Estimates, from a fitted model

# ML-estimated thermal conductivity [W m⁻¹ K⁻¹]; ML-estimated bulk modulus [GPa]
Sm3Al5O12 8.3 180
LiInPtS4 2.71 59
Ag0.93Sb0.07 80 90
Ba2Se3 0.84 34
Na0.2Ag0.8TlI2 0.206 19
Ce2Te 3.60 46
SrIn2GeS6 0.91 39
Ti0.26Sc0.74N 34.7 240